| Compound | Space group | Method | Incompressibility [GPa] |
|---|---|---|---|
| hexagonal intermetallic GdNi2Al | P6/mmm, #191 | ML-r2SCAN meta-GGA | 106 |